{"formula": "IrGd2O5", "sg": "Immm", "case": "Ir and Gd on each other's sites, charge: 0", "xc": "ML-DFT (r2SCAN)", "energy required to interchange two atoms on nearby lattice sites [eV]": 3.01}
{"formula": "zincblende CoN", "case": "Co and N on each other's sites, charge: 0", "xc": "ML-DFT (r2SCAN)", "energy required to interchange two atoms on nearby lattice sites [eV]": 5.30}
{"formula": "Ni18Zn27VMn2Hf3", "sg": "R3m", "case": "V and Mn on each other's sites, charge: 0", "xc": "ML-DFT (r2SCAN)", "energy required to interchange two atoms on nearby lattice sites [eV]": -0.07}
{"formula": "Ga2Rh4Sn2Si", "sg": "I4/mmm", "case": "Ga and Rh on each other's sites, charge: 0", "xc": "ML-DFT (r2SCAN)", "energy required to interchange two atoms on nearby lattice sites [eV]": 1.79}
{"formula": "PtGa3B4", "sg": "P2_1/m", "case": "Ga and Pt on each other's sites, charge: 0", "xc": "ML-DFT (r2SCAN)", "energy required to interchange two atoms on nearby lattice sites [eV]": 1.36}
{"formula": "SnP", "sg": "P63/mmc", "case": "Sn and P on each other's sites, charge: 0", "xc": "ML-DFT (r2SCAN)", "energy required to interchange two atoms on nearby lattice sites [eV]": 1.44}
{"formula": "NbTiBi3O9", "sg": "P2_1", "case": "Ti and Bi on each other's sites, charge: 0", "xc": "ML-DFT (r2SCAN)", "energy required to interchange two atoms on nearby lattice sites [eV]": 2.05}
{"formula": "C2H5KN3O4AsS", "sg": "P-1", "case": "N and O on each other's sites, charge: 0", "xc": "ML-r2SCAN+rVV10", "energy required to interchange two atoms on nearby lattice sites [eV]": 0.98}
{"formula": "AuRhTa", "sg": "Imm2", "case": "Ta and Rh on each other's sites, charge: 0", "xc": "ML-DFT (r2SCAN)", "energy required to interchange two atoms on nearby lattice sites [eV]": 1.53}
{"formula": "InRhB2O6", "sg": "R-3", "case": "Rh and B on each other's sites, charge: 0", "xc": "ML-DFT (r2SCAN)", "energy required to interchange two atoms on nearby lattice sites [eV]": 3.92}
{"formula": "In6Ti2Y12Sr6O37", "sg": "Cmce", "case": "In and Y on each other's sites, charge: 0", "xc": "ML-DFT (r2SCAN)", "energy required to interchange two atoms on nearby lattice sites [eV]": 0.55}
{"formula": "Au3Ni7Hf2", "sg": "Fmmm", "case": "Hf and Ni on each other's sites, charge: 0", "xc": "ML-DFT (r2SCAN)", "energy required to interchange two atoms on nearby lattice sites [eV]": 1.65}